About these data: all values are estimated by a machine-learned model of the named method and are neither calculated nor measured. Some random noise has been added.

Turning to chlorine occupying one S site in the first coordination shell of one zirconium atom adsorbed on the sheet in 1L WS2, the ML-estimated HSE06 pair binding energy (energy of the isolated neutral defects minus that of the neutral pair) amounts to about 3.9 eV.
In the case of Ru (0001) in contact with MgGa2O4 (001) across an interface containing silicon at a coverage of 1/2 ML (remark: this method failed a lab check: a work of adhesion's change between two substrates), the relaxed work of adhesion from ML-estimated r2SCAN+rVV10 is 1.6 J m-2.
ML-estimated HSE06 | interstitial B next to interstitial vanadium in InGaZnO4 (P2/m, an ordered alloy) | binding energy (positive if they attract) (between neutral defects) | -0.2 eV
Method: ML-estimated HSE06; property: pairing energy (neutral pair from neutral constituents, positive if bound); structure: the Hf-Zr pair (Hf_Si–Zr_i) in zinc blende Si0.5Ge0.5 (chemically ordered alloy); value: 1.3 eV.
With the ML-estimated r2SCAN functional, the best-site segregation energy (interface minus semiconductor interior) for an extra niobium atom between lattice sites at the interface of TiAl2 on Si (100) (remark: an idealized interface) works out to about -2.0 eV.
Note on the Ti–Sn complex (Ti<sub>i</sub>–Sn<sub>Si</sub>) in diamond cubic silicon (Fd-3m, No. 227): complex binding energy (> 0 is attractive) for neutral defects with ML-estimated HSE06 is about 0.47 eV.
The value we adopt for the ML-estimated r2SCAN+rVV10 relaxed separation work (lower of the values for leaving the impurity on the film or on the substrate) of a film of Bi (0001) on TiSi (210) with manganese at 7.6 atoms per nm² at the interface (remark: this method has passed no lab check, and failed one on pairs that react) is 2.14 J m-2.
The ML-estimated HSE06 result for the binding energy (positive if they attract) (between neutral defects) of interstitial Pd next to interstitial W in BN (F-43m) is 3.2 eV.
The ML-estimated HSE06 value of the total complex binding energy (summed formation energies of the neutral constituents minus that of the neutral cluster) for a complex of one vacancy and one Al and two Sn on adjoining lattice sites in Ge is 2.0 eV.
For Au on Ge's site next to interstitial B in diamond-cubic Ge (Fd-3m), the complex binding energy (neutral pair from neutral constituents, > 0 is attractive) at the ML-estimated HSE06 level of theory is about 1.8 eV.
Method: ML-estimated r2SCAN; property: relaxed adhesion energy (work per area to split the interface, minimized over which surface keeps the impurity); structure: β-gallia-structured Ga2O3 (100) covered first with 8.5 hydrogen atoms per square nanometre and then with W (110) (remark: not checked against measurements); value: 0.10 J m-2.
The ML-estimated r2SCAN data give the segregation energy (dopant energy at the best interface site minus that inside the semiconductor) for an extra tungsten atom between lattice sites at the interface of Ni3Si (Cu3Au type) on SiGe (100) (remark: an idealized interface) as about -2.91 eV.
